compound; symmetry; theory; hole effective mass [m₀]
H2 O6 S1 Sr2; C2/c, monoclinic; ML-r2SCAN meta-GGA; 6.0
F8 K1 Sc2 Tl1; P-1, triclinic; ML-r2SCAN+U; 4.3